formula & symmetry & theory & elastic shear modulus [GPa] \\
\hline
cubic Ir$_{4}$CoBa & F$\bar{4}$3m, cubic & ML-r²SCAN & 59 \\
hexagonal SnNbTiHf & P$\bar{6}$m2, hexagonal & ML-r2SCAN+rVV10 & 52 \\